Estimates from a network trained on simulations

We ran ML-r2SCAN+rVV10 shifted to the HSE06 gap on tetragonal Fr₂MnI₅ (No. 84) and found that its refractive index for 589 nm light polarised normal to the c axis is 1.53.
We ran ML-r2SCAN+U shifted to the HSE06 gap on trigonal Na₂BaCuV₂O₈ (No. 147) and found that its refractive index for 589 nm light polarised normal to the c axis is 1.93.
We ran ML-r2SCAN+rVV10 shifted to the HSE06 gap on rhombohedral RbKGe₂F₆ (No. 146) and found that its refractive index for 589 nm light polarised normal to the c axis is 1.60.
We ran ML-r2SCAN+rVV10 shifted to the HSE06 gap on rhombohedral manganese disulfide (No. 166) and found that its refractive index for 589 nm light polarised normal to the c axis is 4.65.
We ran ML-r2SCAN shifted to the HSE06 gap on MgAl2SiAs4 (I-42m) and found that its refractive index for 589 nm light polarised normal to the c axis is 3.23.
We ran ML-r2SCAN+rVV10 shifted to the HSE06 gap on tetragonal DySCl (No. 129) and found that its refractive index for 589 nm light polarised normal to the c axis is 2.50.
We ran ML-r2SCAN shifted to the HSE06 gap on tetragonal Tl₂NaHgF₆ (No. 139) and found that its refractive index for 589 nm light polarised normal to the c axis is 1.81.
When trigonal TlSnVO₆ (No. 149) is calculated with ML-r2SCAN+U+rVV10 shifted to the HSE06 gap, the refractive index for 589 nm light polarised normal to the c axis is 2.75.
We ran ML-r2SCAN shifted to the HSE06 gap on YMg2Ti3S8 (R-3m) and found that its refractive index for 589 nm light polarised normal to the c axis is 2.72.
We ran ML-r2SCAN shifted to the HSE06 gap on tetragonal NaMo₂SbO₈ (No. 82) and found that its refractive index for 589 nm light polarised normal to the c axis is 2.53.
When Nb3Cr6Fe11O30 (P42nm) is calculated with ML-r2SCAN+U shifted to the HSE06 gap, the refractive index for 589 nm light polarised normal to the c axis is 2.57.
When rhombohedral In₃AsSe₃ (No. 160) is calculated with ML-r2SCAN shifted to the HSE06 gap, the refractive index for 589 nm light polarised normal to the c axis is 3.07.
When SiGe7F32 (P3) is calculated with ML-r2SCAN shifted to the HSE06 gap, the refractive index for 589 nm light polarised normal to the c axis is 1.43.
When SrBiIO6 (P-31c) is calculated with ML-r2SCAN shifted to the HSE06 gap, the refractive index for 589 nm light polarised normal to the c axis is 2.07.
When rhombohedral Li₄CePu₃S₈ (No. 166) is calculated with ML-r2SCAN shifted to the HSE06 gap, the refractive index for 589 nm light polarised normal to the c axis is 2.59.
We ran ML-r2SCAN shifted to the HSE06 gap on tetragonal Ce₄PuO₁₀ (No. 88) and found that its refractive index for 589 nm light polarised normal to the c axis is 2.54.
We ran ML-r2SCAN shifted to the HSE06 gap on rhombohedral Ba₄ScWIO₁₂ (No. 160) and found that its refractive index for 589 nm light polarised normal to the c axis is 2.08.
When Na3La3SnS8 (R-3m) is calculated with ML-r2SCAN shifted to the HSE06 gap, the refractive index for 589 nm light polarised normal to the c axis is 2.49.
When rhombohedral Cu₂SeBr₆ (No. 148) is calculated with ML-r2SCAN+rVV10 shifted to the HSE06 gap, the refractive index for 589 nm light polarised normal to the c axis is 3.62.
We ran ML-r2SCAN shifted to the HSE06 gap on tetragonal CsBaNpO₄ (No. 107) and found that its refractive index for 589 nm light polarised normal to the c axis is 1.98.
We ran ML-r2SCAN shifted to the HSE06 gap on rhombohedral Ba₂Ca(GaO₃)₂ (No. 166) and found that its refractive index for 589 nm light polarised normal to the c axis is 1.84.
We ran ML-r2SCAN+rVV10 shifted to the HSE06 gap on rhombohedral CdIn₂Cl₆ (No. 146) and found that its refractive index for 589 nm light polarised normal to the c axis is 2.00.
We ran ML-r2SCAN+rVV10 shifted to the HSE06 gap on tetragonal K₂HgI₄ (No. 121) and found that its refractive index for 589 nm light polarised normal to the c axis is 2.11.
We ran ML-r2SCAN shifted to the HSE06 gap on trigonal Rb₄BaP₆O₁₈ (No. 159) and found that its refractive index for 589 nm light polarised normal to the c axis is 1.55.